Properties predicted by machine learning for real and hypothetical materials (not calculations).

Compound & Symmetry & Theory & Result \\
\hline
Cs2ZnSiTe2Se2 & P-421m & ML-DD-r2SCANH with spin-orbit coupling & excess of the smallest direct bandgap over the fundamental bandgap at the DD-r2SCANH level 0.09 eV \\
CsMo2O2(PO4)(P2O7) & P2/c, #13 & ML-r2SCAN+U & widest phononic band gap 152 cm^-1 \\